Surrogate-model predictions for real and hypothetical materials (not simulated directly).

amorphous As75Sr25 oxynitride with 40% N by an ML model of a learned potential → mass density 4.22 g/cm^3
germanium yttrium oxide glass (Y/(Ge+Y) = 0.14) by an ML model of a learned potential → mass density 3.58 g/cm^3
amorphous La38Al33Si29 oxide by an ML model of a learned potential → mass density 4.23 g/cm^3
AlSiScOx glass (Al:Si:Sc = 75:17:8) by an ML model of a learned potential → mass density 2.87 g/cm^3
Ga–Si–Se glass (15 at.% Ga, 23 at.% Si and 62 at.% Se) by an ML model of a learned potential → mass density 3.61 g/cm^3
silicon magnesium tantalum oxide glass (Mg/(Si+Mg+Ta) = 0.15, Ta/(Si+Mg+Ta) = 0.04) by an ML model of a learned potential → mass density 2.50 g/cm^3
Ge–Si–S glass (8 at.% Ge, 40 at.% Si and 52 at.% S) by an ML model of a learned potential → mass density 2.06 g/cm^3
Si-Al-O-N glass (cation ratio Si:Al = 69:31, N/(N+O) = 0.32) by an ML model of a learned potential → mass density 2.68 g/cm^3